Values estimated by a neural network (not simulated directly).

amorphous B28N42H30 at 2.405 g/cm³ by ML-r2SCAN+rVV10 (remark: a learned potential made the glass) → tensile modulus 231 GPa
Au(111) (Fm3̄m)/AgInSe₂(110) (I4̄2d), coincidence cell 2 by ML-r2SCAN+rVV10 (remark: this method failed a lab check) → work per unit area to separate the interface into two free surfaces 1.00 J/m²
Tm2SiO5 (P21/c), interstitial H by an ML model of the study of a defect (r2SCAN, against HSE06's band edges) (remark: further charges may be stable) → defect formation energy at mid-gap under the most favorable growth conditions 1.27 eV
SrSc2(SeO3)4 (P-1), Sr on Sc's site by ML-DD-RSH-CAM (remark: further charges may be stable) → (0/−1) thermodynamic transition level above the valence band edge 1.74 eV
CrV(As₂O₇)₂ (P1) by ML-r2SCAN+U → hole effective mass mh* 11.1 mₑ
CdSc₂Se₄ (cadmium scandium selenide) (P1) by ML-hybrid DFT (HSE06) → high-frequency dielectric constant ε∞ 7.25
TlTa₄Se₈ (thallium tantalum selenide) (R3̄m), (213̄1)-oriented surface by ML-RPBE → work function φ 4.37 eV
La₂Ge₆Al (Amm2) by ML-DFT (r2SCAN) → formation energy from the elements -0.49 eV/atom
amorphous Ge₄₆Te₂₃S₃₁ by ML-r2SCAN+rVV10 (remark: a learned potential made the glass) → tensile modulus 28.9 GPa
Ba₃Ga₃N₅ (barium gallium nitride) (C2/c), neutral vacancy on the nitrogen sublattice (V_N), N-rich regime by ML-DFT (r2SCAN) → E_form 1.94 eV
NiNb₂O₆ (nickel niobium oxide) (Pc), (0 1 0)-oriented surface by an ML model of the study of adsorption in HSE06+D4 (starting from r2SCAN+rVV10's structures) → ΔE_ads of O (HSE06-D4) 2.91 eV
NaTl2AgTe2 (Ibam) by ML-r2SCAN+rVV10 → estimated Eg 0.91 eV
amorphous Si₁₅As₂₂Te₅₈S₅ by ML-r2SCAN+D3 (remark: a learned potential made the glass) → estimated energy gap excluding band tails 1.19 eV
Pd7Au (Fm-3m) by ML-DFT (r2SCAN) → Drude plasma energy ħΩ_p 6.22 eV
amorphous Zr43Ni31Si26 by ML-DFT (r2SCAN) (remark: a learned potential made the glass; the modulus is about 15% above a fully relaxed glass's) → tensile modulus 127 GPa
HfZnMoPd₄Rh₂(0 0 1) (Pm) by ML-DFT-PBEsol → work function φ 4.78 eV